Properties predicted by machine learning for real and hypothetical materials.

With ML-r2SCAN meta-GGA, we obtain for GaFe3Ni3AgGe8 in #65 an imaginary dielectric function ε2 (interband only) at 3 eV of 18.6.